Q: What does ML-r2SCAN+rVV10 with HSE06 band edges give for the ZrN(100)–ML Sb<sub>2</sub>Te<sub>3</sub> interface (remark: this method failed a lab check)?
A: The n-type Schottky barrier is -0.44 eV.

Q: What does ML-r2SCAN+rVV10 give for HfTh<sub>3</sub>Ta<sub>2</sub>Bi<sub>2</sub>O<sub>16</sub> in P-1?
A: The compression modulus is 150 GPa.

Q: What does ML-r2SCAN+rVV10 give for the Ti(0001)/scheelite-type CaWO<sub>4</sub>(112) interface (remark: this method failed a lab check)?
A: The interfacial work of separation is 2.66 J/m2.

Task: estimate the ML-HSE06 hybrid DFT result for a Se<sub>Zn</sub> center in Zn<sub>2</sub>SnSe<sub>4</sub> in I-4 (remark: further charges may be stable).
Answer: transition level ε(+/0) measured from the VBM 0.55 eV

Q: What does ML-r2SCAN meta-GGA give for the (010) surface of SeO2 in P21/c?
A: The specific surface energy is 0.19 J/m2.

Task: estimate the ML-r2SCAN meta-GGA result for the MgGeN<sub>2</sub> (102) surface in I-42d.
Answer: specific surface energy 2.12 J/m2

Task: estimate the ML-HSE06+D3 result for BeZn<sub>4</sub>Se<sub>5</sub> in R3m.
Answer: heat of formation -0.83 eV/atom

Task: estimate the ML-r2SCAN meta-GGA result for GaZrCoAl in I-4m2.
Answer: predicted band gap E<sub>g</sub> 0.00 eV

Task: estimate the ML-r2SCAN meta-GGA result for Ba in the Cu matrix (T = 700 K).
Answer: Gibbs energy of GB segregation -2.29 eV

Task: estimate the ML-r2SCAN meta-GGA result for Ni3Al on AlGaSb2(001).
Answer: specific interfacial energy 0.92 J/m2

Q: What does ML-r2SCAN+rVV10 give for C<sub>3</sub>H<sub>5</sub>N<sub>2</sub>O<sub>4</sub>PZn in P2<sub>1</sub>/c?
A: The effective hole mass is 5.9 m0.

Task: estimate the ML-r2SCAN meta-GGA result for LiFeO2 in C2/c.
Answer: electronic contribution to the dielectric constant 5.38